ML estimates for known or invented materials (not first-principles results):

ML-r²SCAN, against HSE06's band edges run on scheelite-type DyNbO4, point defect P_i (remark: 4f levels left out) finished: deepest defect level measured from the nearest band edge = 2.41 eV
ML-r²SCAN, against HSE06's band edges run on ZnAs2 in No. 96, point defect Cl_i finished: deepest defect level measured from the nearest band edge = 0.64 eV